Estimates for ideal, clean interfaces

formula, method, remark, result
HfSi2(010)/LiO(11-20) stack, ML-r2SCAN+rVV10, this method failed a lab check: work of separation, work of separation per unit area 5.54 J/m²
SbI3(10-11)/Ba2ZnSb2(010) stack, ML-r2SCAN+rVV10, -, work of separation per unit area 0.48 J/m²
P-4m2 CdZnTe2(100) [zincblende (110)] on I-42d CuAlS2(110), ML-r2SCAN+rVV10, -, work of separation per unit area 0.34 J/m²
Ta2Ni(211)/Fe3Si(100) stack, ML-r2SCAN+rVV10, -, work of separation per unit area 5.31 J/m²
Cd(0001)/HfMo2(100) stack, ML-r2SCAN+rVV10, -, work of separation per unit area 2.83 J/m²
SnSb2Te4(0001)/K2Se3(110) stack, ML-r2SCAN+rVV10, -, work of separation per unit area 0.25 J/m²
SrF2(111)/CaGa4O7(110) stack, ML-r2SCAN+rVV10, -, work of separation per unit area 0.99 J/m²
Ta-terminated TaN(10−11) (tungsten carbide type)/NiAl(110) interface, ML-r2SCAN+rVV10, "this method has passed no lab check, and failed one on pairs that react", interface separation energy 3.65 J/m²
R-3c IrF3(10-11) on Fd-3m Ge(111), ML-r2SCAN+rVV10, -, work of separation per unit area 2.17 J/m²
Pd3Sn(100)/Li2S(111) stack, ML-r2SCAN+rVV10, this method failed a lab check: work of separation, work of separation per unit area 1.1 J/m²
ZrS2(0001)/Bi2Te3(0001) stack, ML-r2SCAN+rVV10, -, work of separation per unit area 0.23 J/m²
NbAs2(20-1)/Hf2N2S(01-11) stack, ML-r2SCAN+rVV10, this method failed a lab check: work of separation, work of separation per unit area 1.78 J/m²
Li2O(111)/Ba2ZnO3(010) stack, ML-r2SCAN+rVV10, -, work of separation per unit area 0.53 J/m²
P63/mmc SrCuAs(11-20) on Fm-3m PbF2(111), ML-r2SCAN+rVV10, -, work of separation per unit area 0.97 J/m²
Cmcm TiSi2(001) on R-3m RbLuSe2(10-11), ML-r2SCAN+rVV10, this method failed a lab check: work of separation, work of separation per unit area 0.33 J/m²
LuS(100)/CuInS2(101) stack, ML-r2SCAN+rVV10, this method failed a lab check: work of separation, work of separation per unit area 1.63 J/m²
Pm-3m MgAg(100) on I4/mcm Ta2Si(101), ML-r2SCAN+rVV10, -, work of separation per unit area 2.62 J/m²
Im-3m K(100) on Pnma ScAlO3(100), ML-r2SCAN+rVV10, this method failed a lab check: work of separation, work of separation per unit area 0.66 J/m²
Sc3InN(110)/Cs(110) stack, ML-r2SCAN+rVV10, -, work of separation per unit area 0.49 J/m²
ScNi2(100)/TiSi(210) stack, ML-r2SCAN+rVV10, -, work of separation per unit area 3.44 J/m²
Pt2Ge3(100)/V(110) stack, ML-r2SCAN+rVV10, -, work of separation per unit area 3.96 J/m²
NiAl(110) on ZrO2(101) (tetragonal zirconia structure), ML-r2SCAN+rVV10, this method failed a lab check: a work of adhesion's change between two substrates, interface separation energy 0.98 J/m²
I41md TaP(001) on P63/mmc Tm(10-10), ML-r2SCAN+rVV10, -, work of separation per unit area 3.74 J/m²
NdHg(100)/ScAl3(110) stack, ML-r2SCAN+rVV10, -, work of separation per unit area 2.36 J/m²
Yb(111)/Ti3InN(111) stack, ML-r2SCAN+rVV10, -, work of separation per unit area 2.08 J/m²
Ta2N(0001)/YAg(111) stack, ML-r2SCAN+rVV10, -, work of separation per unit area 3.27 J/m²
Pm-3m HoTl(110) on Cmcm ZrGe2(001), ML-r2SCAN+rVV10, -, work of separation per unit area 2.13 J/m²
Fd-3m ZnAl2O4(110) on F-43m SiGe(110), ML-r2SCAN+rVV10, -, work of separation per unit area 1.62 J/m²
Sb(0001) on YPO4(100) (zircon structure), ML-r2SCAN+rVV10, this method failed a lab check: a work of adhesion's change between two substrates, interface separation energy 0.33 J/m²
SrNb4O6(001)/Cr2AlC(10-10) stack, ML-r2SCAN+rVV10, -, work of separation per unit area 1.02 J/m²
NbIr3(100)/Ge(110) stack, ML-r2SCAN+rVV10, this method failed a lab check: work of separation, work of separation per unit area 4.21 J/m²
SiS2(010)/AlInP2(112) [zincblende (110)] stack, ML-r2SCAN+rVV10, -, work of separation per unit area 0.24 J/m²